Surrogate-model predictions

Crystal & Functional & Remark & Work of separation [J/m²] \\
\hline
Im-3m Na(100) on I4/m Ta4N5(100) & ML-r2SCAN+rVV10 & - & 1.25 \\
P63/mmc Zn(0001) on P-3m1 HfS2(0001) & ML-r2SCAN+rVV10 & this method failed a lab check: work of separation & 0.44 \\
Nb$_{5}$Se$_{4}$(110)/LaSe(100) stack & ML-r2SCAN+rVV10 & - & 1.02 \\
ZrTe(10-10)/Ba$_{2}$ZrO$_{4}$(110) stack & ML-r2SCAN+rVV10 & this method failed a lab check: work of separation & 0.56 \\
NdGa$_{2}$(0001)/Rh(110) stack & ML-r2SCAN+rVV10 & - & 4.49 \\
Si$_{2}$N$_{2}$O(110)/AlN(11-20) stack & ML-r2SCAN+rVV10 & - & 3.38 \\
PrPt$_{2}$(111)/NbP(001) stack & ML-r2SCAN+rVV10 & - & 3.48 \\
TaSi$_{2}$(10-10)/YP(100) stack & ML-r2SCAN+rVV10 & - & 2.03 \\